La2SiO5 (lanthanum monosilicate) [C2/c], V_Si^× defect, Si-rich conditions / ML-r2SCAN meta-GGA / defect formation enthalpy ΔHf 12.97 eV
PrAlO3 (praseodymium orthoaluminate) [Pnma], V_O^× defect, O-rich conditions / ML-r2SCAN meta-GGA / defect formation enthalpy ΔHf 6.89 eV
double perovskite Ca2MnWO6 / ML-r²SCAN+U / hole mass 6.8 mₑ
Ag(111) in contact with TiN(001) (rock salt structure) / ML-r²SCAN+rVV10 (remark: this method failed a lab check) / interface separation energy 1.39 J/m^2
YInS3 (010) [Cmc21] / ML-r²SCAN+rVV10 / ionization potential (IP) 6.98 eV
Zr2Si contact on ZnO(000-1) / ML-r2SCAN meta-GGA / areal energy density of the interface -4.21 J/m^2
cubic ZrOS(110) on top of α-GaF3(10-14) / ML-r²SCAN+rVV10 (remark: this method failed a lab check) / work of separation per unit area 1.61 J/m^2
SrGeN2 [Cm], T/K = 300 / ML-r2SCAN meta-GGA / kL (no isotope scattering) 4.7 W/mK
β-Ga2O3/β-Al1.25In0.5Ga0.25O3 on β-AlGaO3(010) / an ML model of a dielectric-dependent hybrid with spin–orbit coupling (remark: this method failed a lab check) / conduction band offset of the second layer with respect to the first layer 0.33 eV
amorphous aluminum tellurium lanthanum oxide (Al0.74Te0.14La0.12O1.57) / ML-r2SCAN meta-GGA (remark: a learned potential made the glass) / dielectric constant κ (static) 11.9
Ga (elemental gallium) [P63/mmc], migration of the gallium vacancy, path: the easiest / ML-r²SCAN+rVV10 on a learned potential's paths / migration barrier 0.18 eV
InZr3N2 (11-20) [P-6m2] / ML-r2SCAN meta-GGA / surface energy per unit area 1.75 J/m^2
Tl2Na2Ta3WO12 [R3m] / ML-r2SCAN meta-GGA / bulk resistivity at room temperature 42.8 micro-ohm cm
cubic SrF2(111)/rhombohedral Ga2O3(0001) heterostructure / ML-r²SCAN+rVV10 with HSE06 band edges / valence band offset of the film with respect to the substrate -2.25 eV
TaB2 contact on AlN(000-1) / ML-r2SCAN meta-GGA / areal energy density of the interface 1.58 J/m^2
Ho5NiC3 [P63/mcm] / ML-DFT (PBEsol) / bulk modulus B0 95 GPa
F-43m CuI(111)A on P42/mnm SnO2(110) / ML-r²SCAN+rVV10 (remark: this method failed a lab check) / work of separation per unit area 0.78 J/m^2
Sc3BiTe6 [Cmc21], Te on Bi's site, in the growth that favours it most / ML-r²SCAN+rVV10 with HSE06 band edges (remark: further charges may be stable) / E_form (EF at midgap) 0.63 eV
TlSrScO4 [P212121] / ML-r2SCAN meta-GGA / estimated band gap Eg 2.00 eV
RbInTe2 [I4/mcm] / ML-r²SCAN+rVV10 (remark: without LO-TO splitting) / highest-frequency Γ mode without LO–TO splitting 187 1/cm
Li2PtH4 [I4/mmm] / ML-r2SCAN meta-GGA / static dielectric constant 11.1
Ta3VNi2AgS9 [Immm] / ML-r2SCAN meta-GGA / modulus of elasticity in shear 39.5 GPa
Ca(OH)2 (hydrated lime) [Cm] / ML-HSE06 hybrid DFT / ion-clamped dielectric constant 2.54
ScAu contact on GaAs(001) / ML-r²SCAN with HSE06 band edges (remark: this method failed a lab check) / Ec − EF at the interface 0.32 eV
amorphous Ge56As17S12Ti15 / ML-r²SCAN with HSE06's shift (remark: a learned potential made the glass; this method failed a lab check) / estimated optical band gap (Tauc) 0.94 eV
Mg2In6Ga [C2/m], Ga migration by the interstitial mechanism, path: the easiest / ML-r²SCAN on a learned potential's paths / migration barrier 0.21 eV
YRh2 contact on InGaP2(110) / ML-r2SCAN meta-GGA / areal energy density of the interface -0.21 J/m^2
Ba3V2O8 [R-3m], N on O's site / ML-HSE06 hybrid DFT (remark: further charges may be stable) / ε(+1/0) − Ev 2.07 eV
AlSi8As [Pmn21], migration of the aluminum vacancy, ion charge: 3, path: the easiest / ML-r²SCAN on a learned potential's paths / migration barrier 1.38 eV
Ba2SbO4 [I4/mmm] / ML-r2SCAN meta-GGA / αV/3 at 300 K 14.6 ppm/°C
amorphous aluminum silicon lanthanum oxide (Al0.51Si0.39La0.1O1.695) / ML-r2SCAN meta-GGA (remark: a learned potential made the glass) / E_form -3.11 eV per atom
In2TeSe4 (021) [C2] / ML-r²SCAN+rVV10 / ionization potential (IP) 5.72 eV